RhAg<sub>3</sub>Cl<sub>6</sub> (P-31c, No. 163) by ML-HSE06 hybrid DFT → estimated energy band gap 2.82 eV